Values estimated by a neural network for materials that may not exist.

- triclinic FeTi<sub>3</sub>Sn<sub>2</sub>V<sub>6</sub>O<sub>24</sub> in #1: ML-r2SCAN+U and HSE06 total (electronic + ionic) dielectric constant 23.8
- orthorhombic Al<sub>6</sub>Ba<sub>2</sub>O<sub>11</sub> in #58: ML-r2SCAN total (electronic + ionic) dielectric constant 11.4
- ScAm2TaO7 in Imma: ML-r2SCAN total (electronic + ionic) dielectric constant 34.2
- trigonal ordered ZnTe<sub>0.75</sub>Se<sub>0.25</sub> in #156: ML-r2SCAN+rVV10 total (electronic + ionic) dielectric constant 10.1
- monoclinic TiDyO<sub>3</sub>I in #12: ML-r2SCAN total (electronic + ionic) dielectric constant 21.4
- monoclinic C<sub>12</sub>H<sub>8</sub>Br<sub>2</sub>N<sub>2</sub>O<sub>2</sub>Os in #7: ML-r2SCAN+rVV10 and HSE06 total (electronic + ionic) dielectric constant 4.25
- MnInCrO4 in Imma: ML-r2SCAN+U and HSE06 total (electronic + ionic) dielectric constant 10.0
- triclinic Nb<sub>2</sub>SO<sub>8</sub> in #1: ML-r2SCAN total (electronic + ionic) dielectric constant 20.6
- monoclinic Al<sub>2</sub>ZnSrS<sub>5</sub> in #5: ML-PBE0 total (electronic + ionic) dielectric constant 10.3
- trigonal BaGeSe<sub>3</sub> in #162: ML-r2SCAN and r2SCAN+rVV10 total (electronic + ionic) dielectric constant 13.7
- monoclinic Ni<sub>2</sub>SiO<sub>7</sub>Te in #4: ML-r2SCAN total (electronic + ionic) dielectric constant 9.1
- tetragonal thorium oxysulfide in #129: ML-r2SCAN total (electronic + ionic) dielectric constant 22.5
- monoclinic Sc<sub>2</sub>GdK<sub>3</sub>O<sub>6</sub> in #12: ML-r2SCAN total (electronic + ionic) dielectric constant 16.4
- orthorhombic CaTeP<sub>2</sub>SeS<sub>4</sub> in #53: ML-r2SCAN total (electronic + ionic) dielectric constant 8.1
- triclinic Ga<sub>2</sub>PuLa<sub>2</sub>Cs<sub>3</sub>Te<sub>11</sub> in #1: ML-r2SCAN+rVV10 total (electronic + ionic) dielectric constant 12.6
- orthorhombic NiAl<sub>2</sub>Ce<sub>3</sub>Sr<sub>3</sub>Br<sub>3</sub>O<sub>11</sub> in #36: ML-r2SCAN+U and HSE06 total (electronic + ionic) dielectric constant 16.4